Machine-learning estimates, not calculations

{"formula": "Mg(0001) covered by IrSi(010)", "xc": "ML-predicted r²SCAN+rVV10", "interface separation energy [J m⁻²]": 2.93}
{"formula": "interface between Na(110) and PtSi(111)", "xc": "ML-predicted r²SCAN+rVV10", "remark": "this method has passed no lab check, and failed one on pairs that react", "work of interfacial separation per unit area [J m⁻²]": 1.66}
{"formula": "CaCrO4(100) covered by FePd(101)", "xc": "ML-predicted r²SCAN+rVV10", "remark": "this method failed a lab check: work of separation", "interface separation energy [J m⁻²]": 1.11}
{"formula": "P-3m1 BaMg2Sb2(0001) on P-3m1 CaZn2As2(0001)", "xc": "ML-predicted r²SCAN+rVV10", "interface separation energy [J m⁻²]": 0.92}
{"formula": "Ir(100) covered by YPt2(111)", "xc": "ML-predicted r²SCAN+rVV10", "interface separation energy [J m⁻²]": 4.87}
{"formula": "Ir3Si4(100) covered by PdHg(110)", "xc": "ML-predicted r²SCAN+rVV10", "interface separation energy [J m⁻²]": 2.24}
{"formula": "Ta5Si3(101) covered by NiSi(111)", "xc": "ML-predicted r²SCAN+rVV10", "interface separation energy [J m⁻²]": 4.29}
{"formula": "P63/mmc Tb(0001) on Pm-3m PdCu3(100)", "xc": "ML-predicted r²SCAN+rVV10", "interface separation energy [J m⁻²]": 3.49}
{"formula": "Sn(100) covered by CoGe2(201)", "xc": "ML-predicted r²SCAN+rVV10", "interface separation energy [J m⁻²]": 1.38}
{"formula": "Sr3V2O8(01-12) covered by TiAl(101)", "xc": "ML-predicted r²SCAN+rVV10", "remark": "this method failed a lab check: work of separation", "interface separation energy [J m⁻²]": 1.01}
{"formula": "P-62m Pt2Ge(11-21) on Pm-3m YbPd(111)", "xc": "ML-predicted r²SCAN+rVV10", "interface separation energy [J m⁻²]": 2.95}
{"formula": "Pt3Ge2(001) covered by Fe(110)", "xc": "ML-predicted r²SCAN+rVV10", "interface separation energy [J m⁻²]": 3.03}
{"formula": "Na(110) on MgF2(101) (rutile structure)", "xc": "ML-predicted r²SCAN+rVV10", "remark": "this method failed a lab check: a work of adhesion's change between two substrates", "work of interfacial separation per unit area [J m⁻²]": 0.41}
{"formula": "ZrAl3(001) covered by Cu(100)", "xc": "ML-predicted r²SCAN+rVV10", "interface separation energy [J m⁻²]": 3.29}
{"formula": "Pm-3m NiAl(110) on P4/nmm CaHBr(001)", "xc": "ML-predicted r²SCAN+rVV10", "remark": "this method failed a lab check: work of separation", "interface separation energy [J m⁻²]": 0.23}
{"formula": "R-3m Ba3P2O8(0001) on F-43m GaP(110)", "xc": "ML-predicted r²SCAN+rVV10", "interface separation energy [J m⁻²]": 0.34}